None of the values below was calculated or measured; each is a machine-learned estimate of what the named method would yield. Some random noise has been added.

Here the binding energy (neutral pair relative to its separate neutral parts, positive if bound) for the nearest-neighbour pair of H at an interstitial site and one Zr atom in an interstitial position in GaAs (F-43m) is given by ML-estimated HSE06 as 1.7 eV.
At the ML-estimated HSE06 level, the association energy (energy released on pairing, with all species neutral) for an extra Pd atom between lattice sites and Zr on the Sn sublattice in adjacent positions in the litharge-type SnO lattice is 0.30 eV.
For the 1NN complex of Se at a site normally held by P with the Al-on-In substitution in InP (remark: all defects neutral), ML-estimated HSE06 gives the pair binding energy as about 0.64 eV.
The ML-estimated HSE06 number for the pair binding energy (energy of the isolated neutral defects minus that of the neutral pair) of the first-neighbour pair formed by one Y atom in place of a host Ga atom and Te at a site normally held by As in InGaAs2 (P-4m2) is 0.2 eV.
